- Pd2B deposited on Ga2AsP(001): ML-r2SCAN with HSE06 band edges (remark: this method failed a lab check) electron barrier 1.16 eV
- amorphous B17Ge9Te45Se29: ML-r2SCAN with HSE06's shift (remark: a learned potential made the glass; this method failed a lab check) predicted Tauc gap 0.96 eV